{"formula": "KNaTiO3", "sg": "Cmcm, no. 63", "xc": "ML-r2SCAN shifted to the HSE06 gap", "RI (long-wavelength limit)": 1.79}
{"formula": "NaSrYBr6", "sg": "Aea2, no. 41", "xc": "ML-r2SCAN+U+rVV10 shifted to the HSE06 gap", "RI (long-wavelength limit)": 1.80}
{"formula": "HgC3NH4Br2", "sg": "P-1, no. 2", "xc": "ML-r2SCAN+rVV10 shifted to the HSE06 gap", "RI (long-wavelength limit)": 1.91}
{"formula": "Ag2FeSiTe4", "sg": "I-42m, no. 121", "xc": "ML-r2SCAN+rVV10 shifted to the HSE06 gap", "RI (long-wavelength limit)": 2.98}
{"formula": "RbCl4F", "sg": "C2/m, no. 12", "xc": "ML-r2SCAN+rVV10 shifted to the HSE06 gap", "RI (long-wavelength limit)": 1.80}
{"formula": "Ag8HfMo6O24", "sg": "C2/m, no. 12", "xc": "ML-r2SCAN shifted to the HSE06 gap", "RI (long-wavelength limit)": 2.13}
{"formula": "Rb2UZrO6", "sg": "Fm-3m", "xc": "ML-r2SCAN shifted to the HSE06 gap", "RI (long-wavelength limit)": 2.05}
{"formula": "Cs2Zn5P4", "sg": "Cmcm", "xc": "ML-r2SCAN shifted to the HSE06 gap", "RI (long-wavelength limit)": 3.00}
{"formula": "CdLaFeTiO6", "sg": "R3, no. 146", "xc": "ML-r2SCAN+U shifted to the HSE06 gap", "RI (long-wavelength limit)": 2.23}
{"formula": "TcI2Cl", "sg": "C2/m, no. 12", "xc": "ML-r2SCAN+rVV10 shifted to the HSE06 gap", "RI (long-wavelength limit)": 2.83}
{"formula": "Rb2CdPd2PbF10", "sg": "P21/c, no. 14", "xc": "ML-r2SCAN shifted to the HSE06 gap", "RI (long-wavelength limit)": 1.69}
{"formula": "CsCr2TeCl2", "sg": "P-6, no. 174", "xc": "ML-r2SCAN+rVV10 shifted to the HSE06 gap", "RI (long-wavelength limit)": 2.40}